Zr2AgAl (space group P4/mmm) / ML-r²SCAN / smallest principal Drude plasma energy ħω_p 3.60 eV
Zr4AsPdC2S2 (space group R-3m) / ML-r²SCAN / smallest principal Drude plasma energy ħω_p 1.40 eV
orthorhombic titanium silicide Ti3Si (space group Immm) / ML-r²SCAN / smallest principal Drude plasma energy ħω_p 2.38 eV
SrPtAuSb2 (space group P21/m) / ML-r²SCAN / smallest principal Drude plasma energy ħω_p 3.00 eV
orthorhombic scandium molybdenum boride ScMoB2 (space group Pmc2_1) / ML-r²SCAN / smallest principal Drude plasma energy ħω_p 2.36 eV
monoclinic Co2PtCu2Ga2 intermetallic (space group C2/m) / ML-r²SCAN / smallest principal Drude plasma energy ħω_p 4.05 eV
orthorhombic CaPdZn4 intermetallic (space group Cmcm) / ML-r²SCAN / smallest principal Drude plasma energy ħω_p 4.81 eV
Zr4VSiC2 (space group I4/mmm) / ML-r²SCAN / smallest principal Drude plasma energy ħω_p 2.01 eV